Every entry in this file is a machine-learned estimate of what the listed functional would return, not a calculated or measured result. Some random noise has been added.

In this work, the energy of segregation (dopant at the optimal interface site minus dopant in the semiconductor) for the Sc interstitial sitting between the TaCr2 film and the Si(111) surface (remark: an idealized interface) at the surrogate r2SCAN level is -2.0 eV.
Our surrogate HSE06 estimate of the neutral-pair binding energy (positive when the pair is more stable than its separate neutral parts) for the first-neighbour pair formed by Se on the O sublattice and vanadium on the Ge sublattice in GeO2 (P42/mnm) is -0.22 eV.
The surrogate r2SCAN number for the segregation energy (negative when the best interface site is more stable than a site inside the semiconductor) of the Al-on-Si substitution sitting between the LaSn3 film and the Si(001) surface (remark: an idealized interface) is about -1.4 eV.
The table lists the surrogate HSE06 interstitial detachment energy (cost of moving the added interstitial far from the cluster, all species neutral) for a single Ga2V defect in Si with one Ta atom in an interstitial position attached as 2.56 eV.
Method: surrogate r2SCAN; property: bulk-to-interface transfer energy (dopant energy at the best interface site minus that in the semiconductor); structure: one Fe atom in an interstitial position at an interface site in the NiB (relaxed from COD 9008947)/Si(001) stack (remark: an idealized interface); value: -2.3 eV.
Surrogate r2SCAN work of adhesion (energy per area to part the interface into relaxed surfaces, leaving the impurity where the energy is lower) for a layer of Sn(100) on a substrate of W5Si3-type Mo5Si3(101) with 6.7 atoms/nm² of H sandwiched between them (remark: not checked against measurements): about 1.0 J/m2.
This section concerns a vacancy left by a missing Y atom in the first coordination shell of C occupying one Y site in Y2O3 (Ia-3), whose pair binding strength (energy by which the neutral pair lies below its separate neutral constituents) in surrogate HSE06 is 5.1 eV.
For rutile TiO2 containing a single Co interstitial and Br occupying one O site as nearest neighbours, we find the surrogate HSE06 pair binding strength (energy by which the neutral pair lies below its separate neutral constituents) to be about -1.0 eV.
In surrogate HSE06, the neutral complex binding energy associated with a single F interstitial and one Cu atom in an interstitial position on neighbouring sites in α-Al2O3 is 5.2 eV.
The work of adhesion (energy per area to part the interface into relaxed surfaces, leaving the impurity where the energy is lower) for PtCoO2(01-12) (delafossite structure) covered first with 3.9 Cl atoms per square nanometre and then with Pt(111) (remark: not checked against measurements), according to surrogate r2SCAN, is about 0.6 J/m².
With surrogate r2SCAN+rVV10, the relaxed work of adhesion for the W(110)/Y2SiO5(-111) (X2 oxyorthosilicate structure) boundary decorated with 4.0 Cl atoms per square nanometre (remark: this method failed a lab check: a work of adhesion's change between two substrates) is 0.6 J/m².
Applied to a substitutional Mo atom and substitutional Zr in adjacent positions in the C lattice (remark: all defects neutral), surrogate HSE06 gives the pairwise binding energy as 0.36 eV.
For the interfacial segregation energy (energy at the preferred interface site, taking the semiconductor interior as zero) of Ga on a host lattice site sitting between the RhSi film and the Si(001) surface (remark: an idealized interface), surrogate r2SCAN yields about -0.8 eV.
The pair binding energy for a single H adatom directly beside As on the W sublattice in monolayer WSe2 (remark: all defects neutral), according to surrogate HSE06, is 1.6 eV.
In the surrogate r2SCAN description of Ag at an interstitial site at an interface site in the amorphous SiO2/Ge(001) stack (remark: an idealized interface; a learned potential made the glass), the interfacial segregation energy is -1.4 eV.
The surrogate HSE06 data give the total binding energy for a monovacancy with three Se and one Sb substituted in its first shell in germanium (remark: all defects neutral) as 8.1 eV.
The surrogate HSE06 result for the defect-pair binding energy (all species neutral, positive for attraction) of the nearest-neighbour pair of an interstitial vanadium atom and one Ni atom in an interstitial position in Si (Fd-3m) is 0.9 eV.
